Learned estimates of DFT results for real and hypothetical materials (not simulated directly).

| formula | symmetry | case | method | remark | result |
|---|---|---|---|---|---|
| β-InGaO3/β-Al0.5In0.25Ga1.25O3 on β-Al1.5In0.5O3(001) | - | - | an ML model of a dielectric-dependent hybrid + SOC | this method failed a lab check | hole barrier from the first layer into the second 0.2 eV |
| NbCs2TeBr5 | I-4m2 | - | ML-HSE06 | - | estimated band gap 1.5 eV |
| AuZn–AlN(0001) interface | - | - | ML-r²SCAN with HSE06 band edges | this method failed a lab check | electron barrier 2.4 eV |
| LaCeN2 | R-3m | (10-14) surface | ML-r²SCAN | - | adsorption energy of H by r2SCAN -0.4 eV |
| MgTm2Ge2 | P4/mbm | (101) slab | ML-r²SCAN | - | work function 3.6 eV |
| BaSrThMoO6 | F-43m | - | ML-HSE06 | - | electronic permittivity 4.8 |
| tetragonal Co2B(101)/cubic MgSe2(110) | - | - | ML-r²SCAN+rVV10 | this method failed a lab check | work of separation 2.1 J/m² |
| WS2 | P63/mmc | N on S's site | ML-DD-RSH-CAM | further charges may be stable | transition level above valence band (0/-1) 0.2 eV |